Estimated by a model fitted to DFT

Within ML-predicted r2SCAN+rVV10, HfRu(110) [Pm-3m] on top of ZrB2(10-11) [P6/mmm] is found to have an ideal work of separation (W_sep) of 4.52 J/m^2.
W(111) [Im-3m] on top of LaTe(100) [Fm-3m] was studied in ML-predicted r2SCAN+rVV10, where its ideal work of separation (W_sep) equals 1.91 J/m^2.
Within ML-predicted r2SCAN+rVV10, LaBO3(011) [Pnma] on top of FeF2(101) [P4_2/mnm] is found to have an ideal work of separation (W_sep) of 0.84 J/m^2.
Within ML-predicted r2SCAN+rVV10, P63/mmc Tc(10-11) on Pm-3m ScPt(110) is found to have an ideal work of separation (W_sep) of 3.55 J/m^2.
Within ML-predicted r2SCAN+rVV10, P63/mcm Y5Si3(10-10) on P6/mmm FeSn(20-21) is found to have an ideal work of separation (W_sep) of 2.54 J/m^2.
W(100) [Im-3m] on top of Bi2Ir2O7(111) [Fd-3m] was studied in ML-predicted r2SCAN+rVV10, where its ideal work of separation (W_sep) equals 4.53 J/m^2.
CuAl(001) [C2/m] on top of LaMg(100) [Pm-3m] was studied in ML-predicted r2SCAN+rVV10, where its ideal work of separation (W_sep) equals 2.73 J/m^2.
LaRh(010) [Cmcm] on top of YbHg(100) [Pm-3m] was studied in ML-predicted r2SCAN+rVV10, where its ideal work of separation (W_sep) equals 1.74 J/m^2.
Within ML-predicted r2SCAN+rVV10, Fm-3m Pt(100) on Immm LiC(101) (remark: this method failed a lab check: work of separation) is found to have an ideal work of separation (W_sep) of 1.88 J/m^2.
Within ML-predicted r2SCAN+rVV10, LaGa2(0001) [P6/mmm] on top of YGa2(11-20) [P6/mmm] is found to have an ideal work of separation (W_sep) of 2.78 J/m^2.
the Al(001)–Ta-terminated Ta2N(0001) interface was studied in ML-predicted r2SCAN+rVV10 (remark: this method has passed no lab check, and failed one on pairs that react), where its separation work equals 4.29 J/m^2.
PtGe(001) [Pnma] on top of YMg(110) [Pm-3m] was studied in ML-predicted r2SCAN+rVV10, where its ideal work of separation (W_sep) equals 2.8 J/m^2.